Surrogate-model predictions for known or invented materials (not first-principles results).

With ML-DFT-r2SCAN, we obtain for Ga1 Li2 Ni1 (F-43m) a Drude plasma energy ħΩ_p of 7.01 eV.

With ML-DFT-r2SCAN, we obtain for the interface between Cd3Al and SiO2 (remark: a learned potential made the glass; this method failed a lab check) an eWF of 3.85 eV.

With ML-DFT-r2SCAN, we obtain for the interface between largely disordered Cr3Ca and HfO2, interfacial oxygen 2 nm⁻² (remark: a learned potential made the glass) a rigid work of separation of 3.69 J/m^2.

Calculations on amorphous La0.57Si0.32Al0.11O0.99N0.45 with ML-DFT-r2SCAN (remark: a learned potential made the glass) yield a ΔE_f of -2.77 eV per atom.

Calculations on a Mn-for-Te substitution (Mn_Te) in O4 S1 Te1 (Cc) with an ML model of the study of a defect (r²SCAN, against HSE06's band edges) (remark: further charges may be stable) yield an energy of formation of the defect with the Fermi energy at the gap centre, in the growth limit that favours it of 0.85 eV.

With ML-DFT-r2SCAN, we obtain for the (01-1) surface of Fe2GeO5 (P-1) an ionisation energy of 6.40 eV.

Calculations on As5 Si3 Y1 (R3m) with ML-r²SCAN+rVV10 yield an estimated E_gap of 0.00 eV.

With an ML model of a learned potential, we obtain for amorphous Si0.62Ta0.25Sr0.13O1.68N0.21 a volumetric mass density of 4.00 g/cm3.

With ML-DFT-r2SCAN, we obtain for Ba3 Ca2 N6 Si2(131) (C2/c) an ionisation energy of 1.89 eV.

Calculations on amorphous B52Fe23Si13Nb12 with ML-DFT-r2SCAN (remark: a learned potential made the glass; the modulus is about 15% above a fully relaxed glass's) yield a Young's modulus E of 223 GPa.

With ML-DFT-r2SCAN, we obtain for B2 La1 Pt2(110) (Fddd) a γ_surf of 1.23 J/m^2.

Calculations on Bi2 Ni1 S4 (C2/m) with ML-r²SCAN+rVV10 yield a formation energy from the elements of -0.41 eV per atom.

With ML-r²SCAN+rVV10 with HSE06 band edges, we obtain for P63/mmc Ti2GaN(0001) on P-4m2 Ga2AsP(100) [zincblende (110)] (remark: this method failed a lab check) an E_c − E_F at the interface of 0.75 eV.

With ML-r²SCAN with HSE06's shift, we obtain for amorphous Hf34Sc28La25Al13 oxynitride with 13% N (remark: a learned potential made the glass; this method failed a lab check) an estimated optical band gap (Tauc) of 4.14 eV.

With ML-DFT-HSE06, we obtain for Ce1 Cl4 La3 O4 (Pmm2) an estimated E_gap of 3.53 eV.

With ML-DFT-r2SCAN, we obtain for Be1 Na2 O2 (Fmmm) a bulk modulus K of 65 GPa.

Calculations on amorphous Zn53Y37Ta10 oxide with ML-r²SCAN+rVV10 (remark: a learned potential made the glass) yield an energy of formation of -2.69 eV per atom.

With ML-r²SCAN with HSE06 band edges, we obtain for Ga on Zn's site in Sr2ZnS3 (Pnma) (remark: further charges may be stable) a (-/0) level relative to the valence band maximum of 2.75 eV.

Calculations on SrAu3In4 (P4/mmm) with ML-DFT-r2SCAN yield a formation energy from the elements of -0.50 eV per atom.

Calculations on the Tl(0001)/PdS2 monolayer junction with ML-r²SCAN+rVV10 yield an unrelaxed W_sep of 0.52 J/m^2.

Calculations on Si3H9Cl2N5 (C2/m) with ML-DFT-HSE06 yield an estimated E_gap of 5.92 eV.

Calculations on Au1 Mg6(113) (Cmcm) with ML-DFT-r2SCAN yield a work function φ of 3.76 eV.

Calculations on amorphous SiO2/HfO2 with an oxide layer of 50% P and 50% Sc with ML-DFT-r2SCAN (remark: a learned potential made the glass; this method failed a lab check; the HfO2 is largely crystalline) yield a V_t shift of -0.279 V.

With ML-r²SCAN on a learned potential's paths, we obtain for Sr migration by the vacancy mechanism in Sr6Ga7O16 (I-43d) (path: the easiest) an E_mig of 1.78 eV.

With ML-DFT-r2SCAN, we obtain for As1 Be1 Rb1 (P6_3/mmc) a shear modulus of 30.8 GPa.

With ML-r²SCAN+U, we obtain for O9 Pb2 V3 (Cc) an effective hole mass of 15.9 m₀.

With ML-DFT-r2SCAN, we obtain for a neutral Pt vacancy defect (v_Pt) in Fe1 Pt1 (P6_3/mmc) (Pt-rich) an energy of formation of 1.69 eV.

With ML-r²SCAN+rVV10 with HSE06 band edges, we obtain for a CaO2H2(0001)/RbCaF3(100) stack, lattice match 2 a VBO (CaO2H2 relative to RbCaF3) of 2.00 eV.

With ML-r²SCAN+rVV10, we obtain for Cd1 Hg1 Te2 (C2/m) (at 300 K) a k_L (no isotope scattering) of 0.64 W/(m K).

Calculations on Ag3 Li1 S3 Se1 Zn2 (P-1) with ML-DFT-r2SCAN yield an electron effective mass of 0.209 m₀.

Calculations on TaFe2B4 (Immm) with ML-DFT-r2SCAN (remark: without LO-TO splitting) yield a maximum zone-center phonon frequency (no LO-TO splitting) of 826 cm⁻¹.

With ML-r²SCAN+U, we obtain for trirutile ZnTa2O6(110) (from the bulk band edges) an ionisation energy of 7.89 eV.